Surrogate-model predictions (not first-principles results):

hexagonal PdTe(10-10)/cubic C(100) interface by ML-r2SCAN+rVV10 (remark: this method failed a lab check) → work of separation 2.17 J/m²